CdAs2Se2O2 [R-3m], (0001) facet by ML-r²SCAN+D4 -> IP 5.75 eV
niobium vanadium bismuth oxide (NbVBi2O7) [P1], (001) facet by ML-r2SCAN -> IP 3.98 eV
indium potassium telluride (InKTe3) [Cmc2_1], (100) facet by ML-r2SCAN -> IP 5.13 eV
Bi6SeO12 [R-3], (11-20) facet by ML-r2SCAN -> IP 5.00 eV